Machine-learning estimates, not calculations

ML-r2SCAN predicts that Br migration by the interstitial mechanism in CdTe (space group F-43m) (zinc-blende, charge +3) has a migration enthalpy of 0.95 eV.

estimated HSE06 predicts that interstitially diffusing Lu, q = +3 in monoclinic ZrO2 has a migration barrier of 2.13 eV.

surrogate r2SCAN gives vacancy-mediated hafnium diffusion in Y2O3 (space group Ia-3) (bixbyite, on Y's site, paired with a vacancy of Y, charge -2) a diffusion barrier of 3.18 eV.

ML-r2SCAN gives the +3 state of F_S bound to a nearest-neighbour S vacancy in ZnS (zinc-blende) a migration barrier of 1.72 eV.

estimated r2SCAN predicts that the -1 state of substitutional As on the O sublattice diffusing with a O vacancy in HfSiO4 (zircon-type) has a diffusion barrier of 4 eV.

surrogate r2SCAN predicts that interstitial As in the -1 charge state in bixbyite Sc2O3 has an energy barrier for diffusion (excluding formation) of 1.14 eV.

estimated r2SCAN predicts that the -2 state of Cr_Si + V_Si complex in 3C-SiC has a hopping barrier for long-range diffusion of 3.93 eV.

estimated HSE06 predicts that Si(i)^+4 in GaP (zinc-blende) has a migration barrier of 2.07 eV.

surrogate r2SCAN predicts that the Y_C-V_C pair, q = -1 in C (space group Fd-3m) (diamond-cubic) has a migration barrier of 9.18 eV.

ML-HSE06 predicts that As-site C with an adjacent As vacancy in the 0 charge state in GaAs (zinc-blende) has a hopping barrier for long-range diffusion of 2.58 eV.

ML-r2SCAN predicts that Ag on interstitial sites in the +2 charge state in quartz-type GeO2 has a rate-limiting migration barrier of 0.28 eV.

ML-estimated r2SCAN gives Nb(Ga) diffusing via V(Ga) with charge +2 in zinc-blende GaSb an energy barrier for diffusion (excluding formation) of 1.9 eV.

ML-predicted r2SCAN predicts that the 0 state of Cr_int in Y3Al5O12 (space group Ia-3d) (garnet) has a migration enthalpy of 0.73 eV.

surrogate r2SCAN predicts that Sn in interstitial configuration [0] in In0.5Ga0.5As, with In and Ga in alternate (001) planes (the real alloy is mostly random) has a long-range migration barrier of 0.56 eV.

estimated r2SCAN gives Y in interstitial configuration [+3] in InP (space group F-43m) (zinc-blende) a migration barrier of 1.65 eV.

ML-HSE06 gives the 0 state of Se_int in germanium a hopping barrier for long-range diffusion of 1.4 eV.

estimated r2SCAN predicts that the Sc_Be–V_Be complex in charge state -1 in BeO (wurtzite) has a migration enthalpy of 2.36 eV.

ML-HSE06 gives the Bi interstitial in the +5 charge state in TiO2 (rutile) a migration barrier of 1.87 eV.

surrogate r2SCAN predicts that Br in interstitial configuration in the +3 charge state in SiGe, ordered as zinc blende (the real alloy is random) has a migration barrier of 1.91 eV.

ML-predicted r2SCAN predicts that the interstitial Sn atom in the 0 charge state in AlAs (zinc-blende) has a migration enthalpy of 1.01 eV.

ML-estimated HSE06 predicts that the +2 state of diffusing Re interstitials in HfO2 (polar orthorhombic) has a migration barrier of 3 eV.

surrogate HSE06 gives the interstitial Ta atom in the +3 charge state in In2O3 (space group Ia-3) (bixbyite) a migration barrier of 1.71 eV.

ML-predicted r2SCAN gives vacancy-mediated phosphorus diffusion in Al2O3 (space group C2/m) (θ-phase, on O's site, paired with a vacancy of O, charge -1) a migration barrier of 4.37 eV.

ML-estimated HSE06 predicts that Pd migration by the interstitial mechanism in CaF2 (space group Fm-3m) (fluorite-type, charge 0) has an activation energy for migration of 0.76 eV.

ML-estimated r2SCAN predicts that interstitial Sc atoms in the +1 charge state in SiO2 (α-quartz) has a long-range migration barrier of 0.43 eV.

surrogate r2SCAN gives Cd(W) diffusing via V(W) in bcc W an activation energy for migration of 2.09 eV.

surrogate r2SCAN predicts that interstitial Cl diffusion in WS2 (space group P63/mmc) (bulk 2H, charge -1) has a diffusion barrier of 1 eV.

surrogate r2SCAN predicts that migration of interstitial Au in LaAlO3 (space group R-3c) (rhombohedral, charge -1) has a migration energy of 1.13 eV.

surrogate HSE06 gives mobile interstitial Ru carrying total charge 0 in BAs (zinc-blende) a migration barrier of 1.85 eV.

surrogate r2SCAN gives the 0 state of the C_Zn–V_Zn complex in ZnSe (zinc-blende) an energy barrier for diffusion (excluding formation) of 2.25 eV.

ML-estimated r2SCAN gives N on Ag moving with a neighbouring V_Ag in fcc Ag an energy barrier for diffusion (excluding formation) of 0.68 eV.

estimated r2SCAN predicts that Cr(i)(+3) in bulk 2H-WSe2 has a hopping barrier for long-range diffusion of 1.4 eV.